ML-HSEsol gives MgGa₃As₃S (space group Pmn2₁) (remark: without LO-TO splitting) a top zone-centre optical mode of 363 cm-1.
ML-r²SCAN with HSE06 band edges predicts that CaSi₂ deposited on CdS(0001) (remark: this method failed a lab check) has a Schottky barrier Φn of -0.43 eV.
ML-r²SCAN+rVV10 predicts that Sc₂O₃(100) with a BeS(110) overlayer (remark: this method failed a lab check) has a W_sep of 1.34 J/m².
ML-r²SCAN+rVV10 predicts that amorphous Ge₁₅S₄Sn₈₁ (remark: a learned potential made the glass) has a Young's modulus of elasticity of 48.2 GPa.